Formula  Method  Remark  Young's modulus [GPa]
a-Ti–As–Te (14 at.% Ti, 49 at.% As and 37 at.% Te)  ML-r2SCAN+rVV10  a learned potential made the glass  27
a-Ge–Si–As–Te (11 at.% Ge, 13 at.% Si, 40 at.% As and 36 at.% Te)  ML-r2SCAN+rVV10  a learned potential made the glass  24
amorphous hafnium lanthanum bismuth oxide (La/(Hf+La+Bi) = 0.37, Bi/(Hf+La+Bi) = 0.22)  ML-r2SCAN+rVV10  a learned potential made the glass  86
a-SiBON (27 at.% Si, 11.6 at.% B, 41.8 at.% O and 19.7 at.% N)  ML-r2SCAN+rVV10  a learned potential made the glass  94
a-Al–Si–N–H (11 at.% Al, 50 at.% Si, 18 at.% N and 21 at.% H, 1.911 g/cm3)  ML-r2SCAN+rVV10  a learned potential made the glass  80
a-SiZrBON (26.2 at.% Si, 9.1 at.% Zr, 2.7 at.% B, 37.3 at.% O and 24.8 at.% N)  ML-r2SCAN+rVV10  a learned potential made the glass  123
a-Zr–O–H (37 at.% Zr, 8 at.% O and 55 at.% H, 2.133 g/cm3)  ML-r2SCAN+rVV10  a learned potential made the glass  123
a-Ge–Sb–S (48 at.% Ge, 19 at.% Sb and 33 at.% S)  ML-r2SCAN+rVV10  a learned potential made the glass  43